Pd3P2S8 (space group P-3m1), As_S defect / ML-r²SCAN+rVV10 with HSE06 band edges (remark: further charges may be stable) / E(0/−) - E_VBM 1.1 eV
Mn2IrS4 (space group P4122), Mn vacancy / ML-hybrid DFT (HSE06) (remark: further charges may be stable) / E(0/−) - E_VBM 0.4 eV